| crystal | symmetry | system | theory | remark | defect formation energy E_f (E_F at midgap, most favorable chemical potentials) [eV] |
|---|---|---|---|---|---|
| BiAlSiO5 | P21/c | Ni on Al's site | an ML model of the study of a defect (r²SCAN, against HSE06's band edges, with one trapped carrier's self-interaction removed) | further charges may be stable | 0.36 |